Calculated results with some random noise added

At the approximate hybrid DFT (HSE06) level, a pair made of Si substituting for As and B substituting for Ga (Si_As–B_Ga) in GaAs (remark: B_Ga–Si_As(-1) can rearrange into a lower defect) shows a pairing energy for Fermi level in the middle of the gap (positive if bound) of 0.41 eV. According to approximate hybrid DFT (HSE06), a pair made of Cu in an interstitial position and substitutional Sn (Cu_i–Sn_Si) in Si has a pairing energy for Sn_Si^0 + Cu_i^+1 -> (Sn_Si–Cu_i)^+1 (positive if bound) of 0.7 eV.